trigonal LaGe<sub>2</sub> (space group #164)
functional: ML-r²SCAN
resistivity at 300 K: 44 μΩ cm

trigonal CaYPt<sub>2</sub>P<sub>2</sub> (space group #164)
functional: ML-r²SCAN
resistivity at 300 K: 22 μΩ cm

tetragonal SrIn<sub>4</sub> (space group #139)
functional: ML-r²SCAN
resistivity at 300 K: 27 μΩ cm

orthorhombic TiTa<sub>4</sub>B<sub>6</sub> (space group #65)
functional: ML-r²SCAN
resistivity at 300 K: 11 μΩ cm

tetragonal NbMnB (space group #131)
functional: ML-GGA-PBEsol
resistivity at 300 K: 53 μΩ cm

trigonal HfTiGeMoC<sub>4</sub> (space group #156)
functional: ML-r²SCAN
resistivity at 300 K: 59 μΩ cm

orthorhombic YAg<sub>2</sub> (space group #74)
functional: ML-r²SCAN
resistivity at 300 K: 23 μΩ cm

HfTi2CuPd2Au (space group P-6m2)
functional: ML-PBEsol+SOC
resistivity at 300 K: 67 μΩ cm

tetragonal La<sub>3</sub>Zn (space group #123)
functional: ML-r²SCAN
resistivity at 300 K: 92 μΩ cm

tetragonal Pu<sub>3</sub>UBi<sub>3</sub>S (space group #139)
functional: ML-r²SCAN
resistivity at 300 K: 91 μΩ cm

Zr3Tc2Zn (space group P4/mmm)
functional: ML-r²SCAN
resistivity at 300 K: 20 μΩ cm

orthorhombic Pr<sub>4</sub>C<sub>2</sub>Te<sub>5</sub> (space group #71)
functional: ML-r²SCAN
resistivity at 300 K: 85 μΩ cm

ThO (space group P63/mmc)
functional: ML-GGA-PBEsol
resistivity at 300 K: 33 μΩ cm

orthorhombic Ca<sub>2</sub>Cu<sub>2</sub>Rh (space group #71)
functional: ML-GGA-PBEsol
resistivity at 300 K: 10 μΩ cm

tetragonal AlSn<sub>2</sub>Ge<sub>2</sub> (space group #82)
functional: ML-r²SCAN
resistivity at 300 K: 31 μΩ cm

hexagonal HoAuSi (space group #186)
functional: ML-r²SCAN
resistivity at 300 K: 55 μΩ cm

tetragonal Y<sub>9</sub>Hf<sub>2</sub>N<sub>13</sub> (space group #123)
functional: ML-r²SCAN
resistivity at 300 K: 62 μΩ cm

BaLa2Se3 (space group P-3m1)
functional: ML-r²SCAN
resistivity at 300 K: 41 μΩ cm

Sc6MgMn2 (space group Immm)
functional: ML-r²SCAN
resistivity at 300 K: 187 μΩ cm

LaEuMg4 (space group F-43m)
functional: ML-r²SCAN
resistivity at 300 K: 53 μΩ cm

rhombohedral Ag<sub>4</sub>Zn<sub>3</sub>Ga<sub>2</sub> (space group #166)
functional: ML-r²SCAN
resistivity at 300 K: 10 μΩ cm

orthorhombic Fe<sub>2</sub>CoZn (space group #71)
functional: ML-GGA-PBEsol
resistivity at 300 K: 7 μΩ cm

tetragonal ZrTiCu (space group #107)
functional: ML-r²SCAN
resistivity at 300 K: 36 μΩ cm

Sc2IrSi (space group P21212)
functional: ML-GGA-PBEsol
resistivity at 300 K: 159 μΩ cm

Sr2CuGeSi2 (space group Pmm2)
functional: ML-r²SCAN
resistivity at 300 K: 43 μΩ cm

rhombohedral Sc<sub>4</sub>Ir<sub>2</sub>PtZn (space group #166)
functional: ML-r²SCAN
resistivity at 300 K: 16 μΩ cm

tetragonal Pt<sub>5</sub>SiZn (space group #123)
functional: ML-r²SCAN
resistivity at 300 K: 18 μΩ cm

orthorhombic LaZrTi<sub>14</sub>C<sub>16</sub> (space group #25)
functional: ML-r²SCAN
resistivity at 300 K: 32 μΩ cm

tetragonal La<sub>6</sub>Au<sub>3</sub>O<sub>2</sub> (space group #139)
functional: ML-PBEsol+SOC
resistivity at 300 K: 108 μΩ cm

orthorhombic YSc<sub>2</sub>O<sub>4</sub> (space group #63)
functional: ML-r²SCAN
resistivity at 300 K: 56 μΩ cm

orthorhombic Co<sub>3</sub>Pt (space group #38)
functional: ML-r²SCAN
resistivity at 300 K: 5 μΩ cm

tetragonal Mg<sub>2</sub>ZrPd<sub>2</sub>Ag (space group #123)
functional: ML-r²SCAN
resistivity at 300 K: 13 μΩ cm